- HfW3C3 (Pm-3m): ML-DFT-r2SCAN incompressibility 334 GPa